Estimates for ideal, clean interfaces

[ML-predicted r²SCAN+rVV10] LaGa₂ (10-11) deposited on ZnSnP₂ (101) (remark: this method failed a lab check: work of separation): work of separation = 1.45 J m⁻²
[ML-predicted r²SCAN+rVV10] I4/mmm TiGa3(112) on P4/mmm NbRu(111): work of separation = 3.9 J m⁻²